Surrogate-model predictions

Compound  Symmetry  Case  Method  Remark  Result
monoclinic HfO2  P21/c  Lu on Hf's site next to interstitial Hf  ML-estimated HSE06  -  Eb for neutral pair from neutral constituents (isolated defects minus complex) 4.92 eV
α-GaN  -  As(N)–Na(Ga) center  surrogate HSE06  shallow levels aren't counted  (2+/3+) thermodynamic transition level above the valence band edge 0.15 eV